{"compound": "In0.375Ga0.625As0.8125Sb0.1875/Al0.8125Ga0.1875As, pseudomorphic on InP(001)", "method": "ML-HSE06 + spin-orbit coupling", "remark": "this method failed a lab check", "barrier height for holes going from In0.375Ga0.625As0.8125Sb0.1875 to Al0.8125Ga0.1875As [eV]": 0.51}
{"compound": "Sn", "space_group": "R-3m", "system": "dilute Cu solute", "method": "ML-r2SCAN+rVV10", "solution energy E_sol (elemental solute reference) [eV]": 1.22}